Properties predicted by machine learning for known or invented materials (not first-principles results).

Within ML-DFT (r2SCAN), a film of Al₃Sr on amorphous HfO₂ (remark: a learned potential made the glass) is found to have a work of separation W_sep without relaxation of 1.93 J/m².

amorphous Ge26As37Se37 was studied in ML-r2SCAN+D3 (remark: a learned potential made the glass), where its E_form equals -0.03 eV per atom.

RhAs on GaN(10-10) was studied in ML-DFT (r2SCAN), where its areal energy density of the interface equals 1.64 J/m².

Within ML-r2SCAN+rVV10 with HSE06 band edges, Au(111) in contact with rutile-structured MgF₂(101) is found to have an electron Schottky barrier of 3.98 eV.

monoclinic Pt₃MnTe₈ (space group C2/m) was studied in ML-DFT (r2SCAN), where its shear modulus G equals 21.9 GPa.

Within ML-DFT (r2SCAN), a neutral vacancy on the O sublattice in cubic Ru₄Fe₃LaO₁₂ (space group Im3̄) (O-rich) is found to have a formation energy E_f of 3.94 eV.

The (311) face of orthorhombic Ni₅Nb₁₅Hf₂P₁₂ (space group Cmc2₁) was studied in ML-r2SCAN+rVV10, where its work function Φ equals 4.16 eV.

amorphous Zn57Ta43 oxide was studied in ML-r2SCAN+rVV10 (remark: a learned potential made the glass), where its E_form equals -2.42 eV per atom.

Within ML-DFT (r2SCAN), a film of ScRu on amorphous SiO₂ (remark: a learned potential made the glass; this method failed a lab check) is found to have a metal gate effective work function of 3.50 eV.

an AgNb₀.₅Ta₀.₅O₃/Pb₀.₅Sr₀.₅TiO₃ heterostructure on Sr₀.₅Pb₀.₅Ti₀.₇₅Ge₀.₂₅O₃(001) was studied in an ML model of a dielectric-dependent hybrid + SOC (remark: this method failed a lab check), where its barrier height for electrons going from the first layer to the second layer equals 0.26 eV.

Within ML-DFT (r2SCAN), orthorhombic Nb₄Ta₄Si₃C₅ (space group Cmcm) is found to have a shear modulus G of 143 GPa.

the monolayer PtTe₂/Pd(100) interface was studied in ML-r2SCAN+rVV10, where its ideal work of separation (unrelaxed) equals 2.06 J/m².